Values estimated by a neural network for possibly hypothetical materials (not simulated directly).

Compound	Space group	Method	Static dielectric constant
Ca3Zn5F16	Imm2	ML-r2SCAN meta-GGA	10